Output of a DFT surrogate for possibly hypothetical materials

* SeMgV2O8(10-1) surface [C2/m]: ML-r2SCAN surface energy γ 0.4 J/m^2
* NaLaP2S6 [P-31c]: ML-r2SCAN, quasi-harmonic to first order direction-averaged linear expansion coefficient α_L(300 K) computed with the r2SCAN functional 18 ppm/K